| compound | functional | remark | effective work function [eV] |
|---|---|---|---|
| Au3Pt on amorphous Al2O3 with 7 O/nm² between them | ML-r2SCAN | a learned potential made the glass; this method failed a lab check | 6.5 |
| PbY gate electrode on amorphous HfO2 | ML-r2SCAN | a learned potential made the glass; this method failed a lab check | 3.3 |
| CoSi3 on amorphous ZrO2 with 7 O/nm² between them | ML-r2SCAN | a learned potential made the glass; this method failed a lab check | 4.0 |
| largely disordered SrRh on amorphous ZrO2 | ML-r2SCAN | a learned potential made the glass; this method failed a lab check | 3.5 |
| largely disordered Mo3Ni on amorphous SiO2 | ML-r2SCAN | a learned potential made the glass; this method failed a lab check | 4.2 |
| crystalline Cu3Pd gate electrode on amorphous Al2O3, with 7 O/nm² at the interface | ML-r2SCAN | a learned potential made the glass; this method failed a lab check | 6.4 |
| IrLa gate electrode on amorphous Al2O3, with 4.5 O/nm² at the interface | ML-r2SCAN | a learned potential made the glass; this method failed a lab check | 3.4 |
| largely disordered AlCa gate electrode on amorphous HfO2 | ML-r2SCAN | a learned potential made the glass; this method failed a lab check | 3.3 |
| largely disordered Zr3Tc gate electrode on amorphous ZrO2 | ML-r2SCAN | a learned potential made the glass; this method failed a lab check | 3.6 |
| TaTl gate electrode on amorphous ZrO2, with 7 O/nm² at the interface | ML-r2SCAN | a learned potential made the glass; this method failed a lab check | 4.4 |
| crystalline W3AlN4 gate electrode on amorphous ZrO2 | ML-r2SCAN | a learned potential made the glass; this method failed a lab check | 4.1 |
| Re3Cr gate electrode on amorphous Al2O3, with 2 O/nm² at the interface | ML-r2SCAN | a learned potential made the glass; this method failed a lab check | 4.4 |